Crystal; Functional; Result
TaRu(101)/WC(10-11), coincidence cell 2; ML-r2SCAN+rVV10; contact potential difference Φ(TaRu) − Φ(WC) 0.40 eV
ScNi2(111)/PdSb2(100); ML-r2SCAN+rVV10; contact potential difference Φ(ScNi2) − Φ(PdSb2) -0.45 eV